Estimates for ideal, clean interfaces

hexagonal Ti (0001)/monoclinic TaON (100) interface by ML-estimated r²SCAN+rVV10 (remark: this method failed a lab check: work of separation) -> ideal work of separation 3.9 J/m²
tetragonal SrMoO4 (001)/cubic Cs2TeBr6 (100) interface by ML-estimated r²SCAN+rVV10 -> ideal work of separation 0.23 J/m²
tetragonal TiAl (001)/tetragonal HgCdTe2 (001) [zincblende (100)] interface by ML-estimated r²SCAN+rVV10 (remark: this method failed a lab check: work of separation) -> ideal work of separation 2.8 J/m²
orthorhombic NiGe (101)/monoclinic TiO (201) interface by ML-estimated r²SCAN+rVV10 -> ideal work of separation 2.43 J/m²
P4/mbm Mo3B2(201) on F-43m LiZnN(110) by ML-estimated r²SCAN+rVV10 (remark: this method failed a lab check: work of separation) -> ideal work of separation 2.96 J/m²
cubic HfC (100)/cubic HfRu (110) interface by ML-estimated r²SCAN+rVV10 -> ideal work of separation 3.06 J/m²
trigonal Sc2C (0001)/1:2 ordered perovskite Ba3MgNb2O9 (01-11) interface by ML-estimated r²SCAN+rVV10 (remark: this method failed a lab check: work of separation) -> ideal work of separation 2.52 J/m²
fcc Al (100)/tetragonal RbN3 (101) interface by ML-estimated r²SCAN+rVV10 (remark: this method failed a lab check: work of separation) -> ideal work of separation 0.39 J/m²
Al(111) on Sn-ended Ti2SnC(0001) (211 MAX structure) by ML-estimated r²SCAN+rVV10 (remark: this method has passed no lab check, and failed one on pairs that react) -> ideal work of separation 1.72 J/m²
orthorhombic Sb2S3 (101)/orthorhombic PdS2 (001) interface by ML-estimated r²SCAN+rVV10 -> ideal work of separation 0.26 J/m²
cubic YB12 (100)/orthorhombic Bi2TeO6 (010) interface by ML-estimated r²SCAN+rVV10 (remark: this method failed a lab check: work of separation) -> ideal work of separation 3.66 J/m²
hexagonal Pm (0001)/hexagonal TaB2 (10-12) interface by ML-estimated r²SCAN+rVV10 -> ideal work of separation 3.45 J/m²
tetragonal W2B (211)/cubic ZrOS (110) interface by ML-estimated r²SCAN+rVV10 (remark: this method failed a lab check: work of separation) -> ideal work of separation 2.09 J/m²
cubic ZnAl2O4 (111)/rhombohedral AgScO2 (0001) interface by ML-estimated r²SCAN+rVV10 -> ideal work of separation 3.13 J/m²
Zr(0001) on NbC(110) (rock salt structure) by ML-estimated r²SCAN+rVV10 (remark: this method has passed no lab check, and failed one on pairs that react) -> ideal work of separation 5.03 J/m²
Fddd TiGe2(010) on Cmce P(010) by ML-estimated r²SCAN+rVV10 (remark: this method failed a lab check: work of separation) -> ideal work of separation 0.6 J/m²
Fd-3m SrPd2(111) on Fd-3m LaRu2(111) by ML-estimated r²SCAN+rVV10 -> ideal work of separation 2.65 J/m²
TiSi2 (001) [Fddd]/monoclinic Ta2O5 (100) interface by ML-estimated r²SCAN+rVV10 (remark: this method failed a lab check: work of separation) -> ideal work of separation 1.44 J/m²
cubic KCl (110)/zircon-type HfSiO4 (100) interface by ML-estimated r²SCAN+rVV10 -> ideal work of separation 0.78 J/m²
D022 NbGa3 (112)/α-Bi2Ti4O11 (100) interface by ML-estimated r²SCAN+rVV10 (remark: this method failed a lab check: work of separation) -> ideal work of separation 0.54 J/m²
cubic FeSi (110)/monoclinic HfS3 (001) interface by ML-estimated r²SCAN+rVV10 -> ideal work of separation 0.97 J/m²
tetragonal Ta4N5 (001)/cubic BaSe (100) interface by ML-estimated r²SCAN+rVV10 (remark: this method failed a lab check: work of separation) -> ideal work of separation 1.04 J/m²
P6/mmm BaAg5(11-21) on Fm-3m LaN(100) by ML-estimated r²SCAN+rVV10 (remark: this method failed a lab check: work of separation) -> ideal work of separation 1.09 J/m²
tetragonal Hf2Si (211)/hexagonal CaIn2P2 (0001) interface by ML-estimated r²SCAN+rVV10 (remark: this method failed a lab check: work of separation) -> ideal work of separation 2.28 J/m²